# A fitted model's guesses for materials that may not exist

| Formula | Method | Remark | Work of separation [J/m²] |
|---|---|---|---|
| Cmmm Ta5B6(010)/P63/mmc copper aluminum oxide (10-10) | ML-r2SCAN+rVV10 | this method failed a lab check | 1.80 |
| P63/mmc technetium(0001)/Fm-3m gold(111) | ML-r2SCAN+rVV10 | this method failed a lab check | 3.42 |
| Fm-3m nickel disilicide (110)/F-43m zinc selenide (110) | ML-r2SCAN+rVV10 | this method failed a lab check | 0.83 |
| Cmcm LaRh(010) on I-42d AgGaS2(101) | ML-r2SCAN+rVV10 | this method failed a lab check | 1.83 |